According to ML-r2SCANh, C12H10O4PbS2 [C2/c] (remark: without LO-TO splitting) has a highest zone-center phonon frequency of 3407 cm-1.
At the ML-r2SCAN meta-GGA level, monoclinic CaAlF₅ (calcium pentafluoroaluminate) [P2₁/c] (remark: without LO-TO splitting) shows a highest zone-center phonon frequency of 707 cm-1.
According to ML-r2SCAN meta-GGA, glassy Si–Al–Y–O–N (29.1 at.% Si, 6.5 at.% Al, 2.7 at.% Y, 41.4 at.% O and 20.4 at.% N) (remark: a learned potential made the glass) has a predicted gap with tail states of 3.62 eV.
According to ML-r2SCAN+rVV10, cubic CsF (100) on cubic Si (110), lattice match 3 (remark: this method failed a lab check) has a work of separation of 0.31 J/m².